Machine-learning estimates, not calculations

rhombohedral LaAlO3 [R-3c], La on Al's site next to interstitial Be
functional: ML-predicted HSE06
defect-pair binding energy for La_Al(+1) + Be_i(+2) → La_Al–Be_i(+3): -0.01 eV

beta-Si3N4 [P63/m], Cd_Si-Mn_Si pair
functional: ML-estimated HSE06
binding energy for E_F pinned at the valence band's top: 0.66 eV

silicon, one N atom in an interstitial position as a nearest neighbour of Ga occupying one Si site
functional: ML-estimated HSE06
Fermi-level-dependent binding energy at mid-gap: 0.86 eV

rutile SnO2, S on O's site next to interstitial Co
functional: ML-HSE06
charge-neutral pair binding energy: 0.13 eV

4H-SiC, B on C's site next to N on Si's site
functional: ML-HSE06
remark: shallow levels aren't counted
ε(+1/0) above the valence band maximum: 0.22 eV

monoclinic HfO2 [P21/c], single Lu atom replacing Hf and N at a site normally held by O on neighbouring sites
functional: surrogate HSE06
remark: shallow levels aren't counted
E(+2/+1) − E_VBM: 1.53 eV

cubic diamond (C), one F atom in an interstitial position and Si at a site normally held by C on neighbouring sites
functional: surrogate HSE06
remark: shallow levels aren't counted
thermodynamic 0/-1 level above the valence band: 0.77 eV

hexagonal La2O3 [P-3m1], Sn on La's site next to interstitial Ni
functional: ML-HSE06
binding energy in the neutral charge state: 0.81 eV

wurtzite ZnO, Mg_Zn substitutional defect as a nearest neighbour of an interstitial Cr atom
functional: ML-estimated HSE06
binding energy (positive if they attract) (Mg_Zn(0) + Cr_i(+3) → Mg_Zn–Cr_i(+3)): -0.02 eV

2H-WSe2 [P63/mmc], lithium substituting for tungsten next to a copper interstitial
functional: estimated HSE06
remark: shallow levels aren't counted
ε(-1/-2) − E_V: 0.7 eV

bulk hexagonal BN, Ba on B's site next to interstitial N
functional: surrogate HSE06
charge-conserving binding energy for Ba_B(-1) + N_i(0) → Ba_B–N_i(-1): 1.79 eV

Ge, Ge vacancy paired with a substitutional vanadium atom
functional: ML-predicted HSE
binding energy Eb (Fermi level at the conduction band minimum, positive = bound): 1.19 eV

rutile GeO2 [P42/mnm], Ga occupying one Ge site with one Te atom in place of a host O atom as its nearest neighbour
functional: ML-predicted HSE06
remark: shallow levels aren't counted
transition level below conduction band (0/-1): 1.86 eV

β-Ga2O3 [C2/m], Sr on the Ga site next to substitutional Ti on the Ga sublattice
functional: ML-estimated HSE06
Fermi-level-dependent binding energy at mid-gap: 0.67 eV

monoclinic ZrO2, F occupying one O site adjacent to a single Mn atom replacing Zr
functional: ML-HSE06
binding energy for all-neutral constituents: 3.5 eV

cuprite Cu2O, B on Cu's site next to N on O's site
functional: ML-estimated HSE06
binding energy (positive if they attract) (between neutral defects): 1.88 eV

zinc-blende InP [F-43m], substitutional Zn on the In site with a single Li atom replacing In as its nearest neighbour
functional: surrogate HSE06
binding energy with pair and constituents neutral: 0.53 eV

wurtzite AlN [P63mc], Ag on the Al site next to a Fe_i interstitial
functional: surrogate HSE06
remark: shallow levels aren't counted
location of ε(0/-1) above the valence band edge: 2.64 eV

ceria (CeO2) [Fm-3m], nickel on the cerium site next to a Sc_Ce substitution
functional: ML-HSE06
remark: shallow levels aren't counted
+1/0 ionization level above the VBM: 0.95 eV

hafnon (HfSiO4), single Cl interstitial adjacent to one Sn atom in place of a host Hf atom
functional: ML-estimated HSE06
remark: shallow levels aren't counted
+1/0 thermodynamic level (from VBM): 3.3 eV

ZnS [F-43m], interstitial As atoms carrying total charge -1, zinc-blende
functional: ML-estimated r2SCAN
migration barrier: 0.81 eV

HfZrO4 [Pc], Be substituting for Hf paired with a W atom occupying a Hf site, an ordered alloy
functional: ML-predicted HSE06
remark: shallow levels aren't counted
-2/-3 ionization level above the VBM: 4.98 eV

zinc-blende GaP, Cd on Ga's site next to interstitial Co
functional: ML-HSE06
binding energy (positive if they attract) (Fermi level at the valence band's top): 0.58 eV

Ni, Ni-site I with an adjacent Ni vacancy, fcc
functional: estimated r2SCAN
long-range migration barrier: 1.31 eV